Estimates from a network trained on simulations for real and hypothetical materials

ML-HSE06 with spin–orbit coupling run on In0.3125Al0.6875Sb–AlAs0.625Sb0.375 heterointerface, (001) orientation, at the in-plane lattice constant of ZnSe (remark: this method failed a lab check) finished: electron barrier from the first layer into the second = 0.08 eV
ML-HSE06 with spin–orbit coupling run on InAs–Al0.875Ga0.125As0.3125Sb0.6875 heterointerface, (001) orientation, at the in-plane lattice constant of InP (remark: this method failed a lab check) finished: electron barrier from the first layer into the second = 1.11 eV